Surrogate-model predictions for materials that may not exist (not first-principles results)

Ca3LaGaP8 (space group Cmm2) | ML-DFT-r2SCAN | electronic contribution to the dielectric constant: 9.7
Ca(TeH)₂·H₂Te (space group Cc) | ML-DFT-r2SCAN | electronic contribution to the dielectric constant: 5.33
GdBO3 (space group P-1) | ML-DFT-r2SCAN | electronic contribution to the dielectric constant: 3.46
sodium tungsten oxide Na₄WO₅ (space group P1̄) | ML-DFT-r2SCAN | r2SCAN electronic dielectric constant: 3.16